# A fitted model's guesses

compound  method  interface energy E_int [J/m2]
TaRu contact on SiGe(110)  ML-r2SCAN  0.14